{"formula": "monoclinic Zn₂V₂O₇ (zinc pyrovanadate)", "sg": "C2/c, no. 15", "case": "Al dopant on a Zn site (Al_Zn)", "xc": "ML-r2SCAN with HSE06 band edges", "remark": "further charges may be stable", "transition level above valence band (+1/0) [eV]": 3.1}
{"formula": "cadmium(10-10)/hafnium diselenide monolayer", "xc": "ML-r2SCAN+rVV10 with HSE06 band edges", "remark": "this method failed a lab check", "electron barrier [eV]": 0.2}
{"formula": "monoclinic C₁₁H₁₃N₃Te₃", "sg": "P2₁, no. 4", "xc": "ML-r2SCAN+rVV10", "hole mass [m_e]": 2.6}
{"formula": "palladium(111) bonded to lithium gallate (010)", "xc": "ML-r2SCAN+rVV10 with HSE06 band edges", "electron barrier [eV]": 2.2}
{"formula": "triclinic PrZn₂PbIF₈", "sg": "P-1, no. 2", "xc": "ML-r²SCAN", "remark": "4f levels left out", "estimated band gap [eV]": 3.5}
{"formula": "CsYBeF6", "sg": "P21/m", "xc": "ML-r²SCAN", "shear modulus [GPa]": 25}
{"formula": "orthorhombic La₃Ni₂Si₃", "sg": "Cmcm, no. 63", "case": "(111) face", "xc": "ML-r²SCAN", "work function [eV]": 2.8}
{"formula": "monoclinic Ba₂ZnS₃", "sg": "C2/c, no. 15", "case": "(010) face, from the bulk band edges", "xc": "ML-r²SCAN", "ionization energy [eV]": 3.6}
{"formula": "orthorhombic HgBeTe₂", "sg": "Pna2₁, no. 33", "xc": "ML-r²SCAN", "static permittivity": 14}
{"formula": "tetragonal SrCo₂Ge₂", "sg": "I4/mmm, no. 139", "case": "(112) face", "xc": "ML-r²SCAN", "work function [eV]": 3.8}
{"formula": "KMgMnAs2", "sg": "I-4m2", "xc": "ML-r²SCAN", "energy of formation [eV/atom]": -0.6}
{"formula": "zinc fluoride (101)/strontium orthotitanate (001) heterojunction", "xc": "ML-r2SCAN+rVV10 with HSE06 band edges", "valence offset (film less substrate) [eV]": -2.2}
{"formula": "triclinic Ag₈Ga₈TeSe₇S₈", "sg": "P1, no. 1", "xc": "ML-r²SCAN", "mean electron mass [m_e]": 0.16}
{"formula": "barium(110) bonded to calcium titanate (100)", "xc": "ML-r2SCAN+rVV10 with HSE06 band edges", "electron barrier [eV]": 0.0}
{"formula": "Tl2LiMnBr5", "sg": "Cmc21", "xc": "ML-r2SCAN+rVV10", "estimated band gap [eV]": 2.9}
{"formula": "Lu8O11", "sg": "P1", "xc": "ML-r2SCAN+rVV10, averaged at 300 K", "mean hole mass [mₑ]": 2.2}
{"formula": "orthorhombic Ni₇Fe", "sg": "Cmcm, no. 63", "case": "(130) face", "xc": "ML-r²SCAN", "work function [eV]": 4.7}
{"formula": "tetragonal Sr₂SF₂", "sg": "I4/mmm, no. 139", "case": "(102) face", "xc": "ML-r2SCAN+rVV10", "ionization energy [eV]": 4.0}
{"formula": "amorphous Zr36Ti33Hf18Ta13 oxide", "xc": "ML-r2SCAN+rVV10", "remark": "a learned potential made the glass", "density [g/cm³]": 6.1}
{"formula": "Y12In3Si", "sg": "Pmmm", "xc": "ML-r²SCAN", "plasma frequency [eV]": 2.0}
{"formula": "rhombohedral Ba₄Ir₃NbO₁₂", "sg": "R-3m, no. 166", "xc": "ML-r²SCAN", "electronic permittivity": 7.9}
{"formula": "tetragonal BiOAt", "sg": "P4/nmm, no. 129", "case": "(001) face", "xc": "ML-LDA", "ionization energy [eV]": 6.1}
{"formula": "triclinic BaSr₂Fe₂N₄", "sg": "P-1, no. 2", "xc": "ML-r²SCAN", "energy of formation [eV/atom]": -0.7}